Estimates for ideal, clean interfaces

R$\bar{3}$m Ba$_3$V$_2$O$_8$(01$\bar{1}$5) with an I4/mmm In(101) overlayer was studied in estimated r2SCAN+rVV10 (remark: this method failed a lab check: work of separation), where its work of separation equals 0.61 J/m².
Within estimated r2SCAN+rVV10, Cmce Ga(100) with a Pm$\bar{3}$m MgAu(100) overlayer is found to have a work of separation of 1.75 J/m².
Within estimated r2SCAN+rVV10, C2/m SrBi$_2$O$_4$(100) with a Fd$\bar{3}$m C(110) overlayer is found to have a work of separation of 0.75 J/m².
P4$_2$/mnm TiO$_2$(101) with a Pm$\bar{3}$m LuPd(110) overlayer was studied in estimated r2SCAN+rVV10 (remark: this method failed a lab check: work of separation), where its work of separation equals 2.51 J/m².
P$\bar{3}$m1 Pr$_2$O$_2$S(01$\bar{1}$1) with a P6/mmm YSi$_2$(10$\bar{1}$0) overlayer was studied in estimated r2SCAN+rVV10 (remark: this method failed a lab check: work of separation), where its work of separation equals 0.76 J/m².
Within estimated r2SCAN+rVV10, R$\bar{3}$m NaHoS$_2$(0001) with a Pnma NiGe(101) overlayer (remark: this method failed a lab check: work of separation) is found to have a work of separation of 0.48 J/m².
I-4 Ti3Ge(101) on Fm-3m PtSn2(110) was studied in estimated r2SCAN+rVV10, where its work of separation equals 2.4 J/m².
Pb(001) bonded to N-ended Ti$_3$AlN(111) was studied in estimated r2SCAN+rVV10 (remark: this method has passed no lab check, and failed one on pairs that react), where its work of separation equals 1.18 J/m².
Ima2 Ca$_2$Al$_2$O$_5$(010) with a R$\bar{3}$c LaAlO$_3$(11$\bar{2}$0) overlayer was studied in estimated r2SCAN+rVV10, where its work of separation equals 3.36 J/m².
P6$_3$/mmc Dy(0001) with a Fm$\bar{3}$m Th(111) overlayer was studied in estimated r2SCAN+rVV10, where its work of separation equals 2.45 J/m².
P4/mbm V3B2(201) on Fm-3m Co2FeAl(100) was studied in estimated r2SCAN+rVV10, where its work of separation equals 4.81 J/m².
P4$_2$/mnm SnO$_2$(110) with a Fd$\bar{3}$m MgAl$_2$O$_4$(110) overlayer was studied in estimated r2SCAN+rVV10, where its work of separation equals 1.26 J/m².
Within estimated r2SCAN+rVV10, Fm$\bar{3}$m KBr(100) with a Pm$\bar{3}$m LaMg(110) overlayer (remark: this method failed a lab check: work of separation) is found to have a work of separation of 0.3 J/m².
P2$_1$/c ZnAs$_2$(100) with a Pm$\bar{3}$m FeNi$_3$(100) overlayer was studied in estimated r2SCAN+rVV10 (remark: this method failed a lab check: work of separation), where its work of separation equals 2.31 J/m².
Fm$\bar{3}$m ScSe(100) with a Pnma Ni$_2$Si(001) overlayer was studied in estimated r2SCAN+rVV10, where its work of separation equals 2.26 J/m².
Fd$\bar{3}$m MgAl$_2$O$_4$(110) with a Pm$\bar{3}$m TmIn$_3$(110) overlayer was studied in estimated r2SCAN+rVV10 (remark: this method failed a lab check: work of separation), where its work of separation equals 1.43 J/m².